Q: What does ML-DFT (r2SCAN) give for Cd2BaO3 (space group P-3m1)?
A: The electron effective mass is 0.25 m_e.

Task: estimate the ML-r²SCAN+rVV10 result for NaCs2As (space group P6_3/mmc).
Answer: electron effective mass 0.20 m_e

Task: estimate the ML-HSE06 with spin-orbit coupling where it matters, over all directions result for Rb2TiSi3O9 (space group P63/m).
Answer: electron effective mass 4 m_e

Task: estimate the ML-r²SCAN+rVV10 result for C7F7IO (space group Pca2_1).
Answer: electron effective mass 4 m_e

Task: estimate the ML-r²SCAN+rVV10 result for HgThCs4Te3Se2 (space group C2).
Answer: electron effective mass 0.7 m_e

Task: estimate the ML-r²SCAN+rVV10 result for CuSe2Br (space group P2_1/c).
Answer: electron effective mass 0.8 m_e

Task: estimate the ML-DFT (r2SCAN) result for K6Mo2O9 (space group Fm-3m).
Answer: electron effective mass 5 m_e

Task: estimate the ML-r²SCAN+rVV10 result for Bi2Ba3S7 (space group C2/m).
Answer: electron effective mass 0.9 m_e